Calculated results with some random noise added

corundum (aluminum(III) oxide), nitrogen–copper complex (N_O–Cuᵢ) by approximate hybrid DFT (HSE06) -> E_bind (N_O[0] + Cuᵢ[2+] ⇌ (N_O-Cuᵢ)[2+], > 0 is attractive) 0.71 eV
wurtzite GaN (space group P63mc), Fe on Ga's site next to a vacancy of N by approximate hybrid DFT (HSE06) -> E_bind (Fe_Ga[−] + V_N[+] ⇌ (Fe_Ga-V_N)[0], > 0 is attractive) 1.34 eV